- CaDy2UPb2O9 (Cmc21): ML-r²SCAN incompressibility 101 GPa
- Cu11YBa3O7 (P-3m1): ML-r²SCAN incompressibility 76 GPa
- ScCr2B6 (Immm): ML-r²SCAN incompressibility 235 GPa
- Mn4GeSi3 (Cmmm): ML-GGA-PBEsol incompressibility 211 GPa
- U15Y5Si4C12 (P63mc): ML-r²SCAN incompressibility 116 GPa
- Sr3NbAs5O18 (R32): ML-r²SCAN+U+rVV10 incompressibility 67 GPa
- Zr8C3As2N3 (Pmmm): ML-r²SCAN incompressibility 203 GPa
- Y2PdCu (P21/m): ML-r²SCAN incompressibility 80 GPa